Provenance: each value below was estimated by a machine-learned model emulating the named method, and none was calculated or measured. Some random noise has been added.

Turning to Zr on a host lattice site paired with interstitial Zn at nearest-neighbour distance in Ge (Fd-3m), the ML-HSE06 binding energy (energy released when two neutral defects form a neutral pair) amounts to 2.8 eV.
For a system consisting of BaSi on Si(001) with an interstitial Pt atom at the interface (remark: an idealized interface), the ML-r2SCAN segregation energy (energy change on moving the dopant from inside the semiconductor to its most stable interface site) is about -2.8 eV.
Q: What is the ML-HSE06 pair stabilization energy (energy saved by combining two neutral defects into a neutral complex) for the F-on-O substitution and Cu substituting for N side by side in orthorhombic Si2N2O? A: 3.5 eV.
Within the ML-r2SCAN approximation, the interfacial segregation energy for an interstitial Mn atom where Pd2Si meets SiGe(110) (remark: an idealized interface) takes the value -2.03 eV.
Here the dopant segregation energy (positive if the dopant prefers the semiconductor interior to every interface site) for an extra S atom between lattice sites at the Si(001) face beneath a layer of TaB2 (remark: an idealized interface) is given by ML-r2SCAN as about -2.6 eV.
Q: What is the ML-r2SCAN bulk-to-interface transfer energy (dopant energy at the best interface site minus that in the semiconductor) for Au at an interstitial site located at the Si(001)/Ti boundary (remark: an idealized interface)? A: -2.8 eV.
For Sb(0001)/LaGaO3(120) (orthorhombic perovskite structure) with 1.1e15 F atoms per square centimetre between film and substrate (remark: not checked against measurements), the interfacial work of separation expected from ML-r2SCAN is 1.0 J/m².
The predicted neutral complex binding energy for the Re-on-Ge substitution with Be at a site normally held by Ge as its nearest neighbour in Ge (Fd-3m), using ML-HSE06, is about 0.1 eV.
We consider PdSi on SiGe(110) with the As_Si substitutional defect at the interface (remark: an idealized interface), for which the ML-r2SCAN interfacial segregation energy (energy at the preferred interface site, taking the semiconductor interior as zero) is -1.19 eV.
If you need the relaxed work of adhesion for Pd2Si(0001) (Fe2P structure) covered first with 11.1 atoms/nm² of S and then with W(110) (remark: this method has passed no lab check, and failed one on pairs that react), ML-r2SCAN+rVV10 gives about 1.0 J/m2.
Within the ML-HSE06 approximation, the binding energy (energy released when two neutral defects form a neutral pair) for the C_Se substitutional defect and an adsorbed vanadium atom in adjacent positions in the monolayer MoSe2 lattice takes the value 2.3 eV.
Within the ML-HSE06 approximation, the total association energy (energy released when the vacancy and all dopants come together, all species neutral) for a cluster of two Sb and two C substituted next to a vacancy in Ge (Fd-3m) takes the value about 3.99 eV.
For TiN(001) on B-ended aluminium diboride-type MgB2(0001) with B at 0.14 monolayer coverage trapped beneath the film (remark: this method has passed no lab check, and failed one on pairs that react), the relaxed interfacial work of separation at the ML-r2SCAN+rVV10 level of theory is about 2.1 J/m2.
Next is the Au(001)/scheelite-type CaWO4(001) stack with Al at 1 monolayer coverage between the layers (remark: this method failed a lab check: a work of adhesion's change between two substrates), where ML-r2SCAN+rVV10 puts the interfacial work of separation at 0.78 J/m².
[ML-HSE06] The pair binding strength (energy by which the neutral pair lies below its separate neutral constituents) for one Pt atom in place of a host Ge atom immediately neighbouring the Zr interstitial in SiGe, ordered as zinc blende (the real alloy is random) is 2.03 eV.
Estimated neutral-pair binding energy (positive when the pair is more stable than its separate neutral parts) for the first-neighbour pair formed by a single Cr atom replacing Mo and the Cu_i defect in bulk 2H-MoS2 (ML-HSE06): 1.1 eV.
The ML-r2SCAN value of the interface segregation energy (lowest-energy interface site minus semiconductor bulk site) for a substitutional Te atom at an interface site in the CaGe2/Si(111) stack (remark: an idealized interface) is about -1.8 eV.
For Be occupying one Zn site and the O vacancy on neighbouring sites in crystalline InGaZnO4, with Ga and Zn ordered in rows, ML-HSE06 gives the pairing energy (isolated neutral defects minus neutral pair, positive if bound) as 0.0 eV.
